Estimates, from a fitted model

For each compound: ML-estimated formation energy [eV/atom]; ML-estimated thermal conductivity [W/(m K)]
Cu2I -0.17 7.5
MgInCrO4 -2.5 6.7
CeTeBr -2.0 1.09
DyOs2 -0.28 10.4
TbSc3 -0.12 10.8
monoclinic C6Br6 [No. 14] 0.09 2.61
La2SCl3 -2.6 4.65
Pd10Sn7 -0.62 15.5